Machine-learning estimates, not calculations

Calculations on C2/m TaSb2(001) on I-42m Cu2HgSiTe4(110) with ML-predicted r²SCAN+rVV10 (remark: this method failed a lab check: work of separation) yield an ideal work of separation (W_sep) of 1.51 J m⁻².
With ML-predicted r²SCAN+rVV10, we obtain for cubic InP(110) covered by bcc Cs(110) (remark: this method failed a lab check: work of separation) an ideal work of separation (W_sep) of 0.79 J m⁻².
Calculations on hexagonal NiSb(10-11) covered by cubic HoTe(100) with ML-predicted r²SCAN+rVV10 yield an ideal work of separation (W_sep) of 1.75 J m⁻².
With ML-predicted r²SCAN+rVV10, we obtain for trigonal Er2O2Se(0001) covered by hexagonal Cr2AlC(0001) (remark: this method failed a lab check: work of separation) an ideal work of separation (W_sep) of 2.1 J m⁻².
Calculations on Cmcm ZrSi(111) on P6422 TaSi2(0001) with ML-predicted r²SCAN+rVV10 yield an ideal work of separation (W_sep) of 3.29 J m⁻².
Calculations on chalcopyrite AgGaTe2(110) covered by B2 ErMg(110) with ML-predicted r²SCAN+rVV10 (remark: this method failed a lab check: work of separation) yield an ideal work of separation (W_sep) of 1.87 J m⁻².
Calculations on P212121 ZnO2H2(001) on R-3c ScBO3(10-14) with ML-predicted r²SCAN+rVV10 yield an ideal work of separation (W_sep) of 1.41 J m⁻².
Calculations on Im-3m Nb(110) on Fd-3m LaRu2(100) with ML-predicted r²SCAN+rVV10 yield an ideal work of separation (W_sep) of 4.01 J m⁻².